Machine-learning estimates, not calculations

[ML-predicted HSE06] BN, +2 state of the Cd interstitial, zinc-blende: migration energy = 1.68 eV